TiTcO4 (P21/c) / ML-r²SCAN+U / hole effective mass mp* 3.01 m_e
LiBi2O2(PO4)2 (Fddd, No. 70) / ML-r²SCAN+U / predicted band gap 0.00 eV
melt-quenched amorphous Se-Ge-As (19 at.% Ge and 11 at.% As, balance Se) / ML-r²SCAN+rVV10 (remark: a learned potential made the glass) / density 4.19 g/cm^3
strontium zinc nickel fluoride SrZnNiF6 (Pmmn, No. 59) / ML-r²SCAN+U / hole effective mass mp* 16.5 m_e
ScIn3/AlSb(001) / ML-r²SCAN / interfacial energy per unit area (γ_int) 0.38 J m-2
lithium tantalum telluride Li5TaTe5 (F-43m, No. 216) / ML-HSE06 / predicted band gap 2.05 eV
MgAl2Te4 (I-4), (110) surface / ML-r²SCAN / surface energy γ 0.47 J m-2
Pd(100)/1L-PdSe2 junction / ML-r²SCAN+rVV10 / unrelaxed W_sep 1.92 J m-2
C10H12FBrO3S (P-1, No. 2) / ML-HSE06 / predicted band gap 5.12 eV
calcium iridium boride Ca2Ir5B4 (Fmmm, No. 69) / ML-r²SCAN / formation enthalpy -0.66 eV atom⁻¹
zinc cadmium telluride Zn5Cd9Te14 (I-4m2, No. 119), lithium-on-zinc substitution / ML-r²SCAN+rVV10 with HSE06 band edges (remark: further charges may be stable) / (0/-) defect level above the top of the valence band 0.05 eV
Pd (Fm-3m), dilute Ta solute / ML-r²SCAN / ΔH_sol (elemental solute reference) -2.93 eV